Machine-learning estimates for real and hypothetical materials (not simulated directly):

Crystal  Space group  Method  K0 [GPa]
Y8PdGa2  C2/m  ML-r²SCAN  54
Sc21Zn12Cu2Pd13  P4/mmm, no. 123  ML-r²SCAN  105
Pt2AlSi  Pnma, no. 62  ML-r²SCAN  181
Y2HfZn3  P4/mmm, no. 123  ML-r²SCAN  80
MgMnRu2  Fm-3m, no. 225  ML-r²SCAN  172
Sc4NiIr2  I-4, no. 82  ML-r²SCAN  116
Mg2SnAs2  P-3m1, no. 164  ML-r2SCAN+rVV10  58
V2WSi6  C222, no. 21  ML-r²SCAN  206
Cr2Te  P-3m1  ML-r2SCAN+rVV10  46.5
PdZrF8  P21/c, no. 14  ML-r2SCAN+rVV10  40.9
NbVRu  P4/nmm, no. 129  ML-r²SCAN  235
ScMn2Fe6Co9  Cmmm, no. 65  ML-r²SCAN  190
MnAgW2  I4/mmm, no. 139  ML-r2SCAN+rVV10  189
YMn6Pt24Sn  P4/mmm  ML-r²SCAN  219
Ag3PtSb2  I41md, no. 109  ML-r²SCAN  97
FeSbO3  Cm, no. 8  ML-r2SCAN+rVV10  74
Li3CoBr6  C2, no. 5  ML-r²SCAN  19.2
Ni5O5S  P-1, no. 2  ML-r2SCAN+U+rVV10  162
Ba3Cd6Ga2Ag9Sb2  P4/nmm, no. 129  ML-r²SCAN  56
Sr3NiSb2O9  P-3m1, no. 164  ML-r2SCAN+U  153
BaSrCa2Ge2  Pm, no. 6  ML-r²SCAN  32.6
Ra2ZrOS3  Immm, no. 71  ML-r²SCAN  66
Sr3Co4Si4  I-43m, no. 217  ML-r²SCAN  91
Hf3Nb3Ge4  P2, no. 3  ML-r²SCAN  167
Yb3Nd2Mg16Fe8Pt4  C2/m, no. 12  ML-r²SCAN  64
Rb4NaSmCF12  Cmc21  ML-r²SCAN  28.5
Co4ScS4  P-43m, no. 215  ML-r²SCAN  63
FrZrO2F  P4/mmm  ML-r2SCAN+rVV10  138
ZrScZn3W3  Cm, no. 8  ML-r²SCAN  157
Ni3GaCr  P-3m1, no. 164  ML-r²SCAN  179
Mg2CdWO6  P321, no. 150  ML-r2SCAN+U  145
Cr9Ga6Ag4MoO41  Cm, no. 8  ML-r2SCAN+U  55